Learned estimates of DFT results (not calculations):

Q: What does ML-DFT-HSE06 give for interstitial H in CdGeAsP (I212121) (remark: further charges may be stable)?
A: The transition level ε(+1/0) measured from the VBM is 1.04 eV.

Q: What does ML-DFT-PBEsol give for the (111) In1 Mg7 Sn3 surface (Fm-3m, cubic)?
A: The work function Φ is 3.76 eV.